Learned estimates of DFT results.

Within ML-r²SCAN, the (100) surface of CaSO4·2H2O gypsum is found to have a r²SCAN ΔE_ads(Cl) of 0.96 eV.